Output of a DFT surrogate

formula  space group  theory  result
monoclinic Ti4Nb2In3C3 (titanium niobium indium carbide)  C2/c, No. 15  ML-r2SCAN  plasma frequency 2.88 eV
monoclinic BaOsIrB2 (barium osmium iridium boride)  Cm, No. 8  ML-r2SCAN  plasma frequency 3.16 eV
monoclinic Y3La4 intermetallic  Cm, No. 8  ML-r2SCAN  plasma frequency 2.02 eV
rhombohedral K3LiNi2F9 (potassium lithium nickel fluoride)  R3m, No. 160  ML-r2SCAN  plasma frequency 0.74 eV
FeCo6CuNi4Au2  R-3  ML-r2SCAN  plasma frequency 5.51 eV
cubic FeRhPtMo intermetallic  F-43m, No. 216  ML-r2SCAN  plasma frequency 4.12 eV
rhombohedral Cu3Pt3S8 (copper platinum sulfide)  R-3m, No. 166  ML-r2SCAN  plasma frequency 1.71 eV
Tb3MgGa2  Cmmm  ML-r2SCAN  plasma energy in r2SCAN 2.77 eV
LuPt2In2  P-3m1  ML-r2SCAN  plasma energy in r2SCAN 5.01 eV
orthorhombic ThPtSi (thorium platinum silicide)  Pnma, No. 62  ML-r2SCAN  plasma frequency 2.58 eV
tetragonal Ti15In4CoNi intermetallic  P42/m, No. 84  ML-r2SCAN  plasma frequency 1.70 eV
tetragonal Y7Sc2TiCo10 intermetallic  I4/m, No. 87  ML-r2SCAN  plasma frequency 3.11 eV
tetragonal Ni5CrTe (nickel chromium telluride)  P4/mmm, No. 123  ML-r2SCAN  plasma frequency 2.73 eV
Hf4NaNiP2  Pm  ML-r2SCAN  plasma frequency 2.76 eV
triclinic Mg4Cr5Ag6Ir5 intermetallic  P1, No. 1  ML-r2SCAN  plasma frequency 2.20 eV
orthorhombic Ho2 P1 Se1  Pmmn, No. 59  ML-r2SCAN  plasma frequency 4.49 eV